// FI: ML-estimated ionization energy is 7.17 electronvolts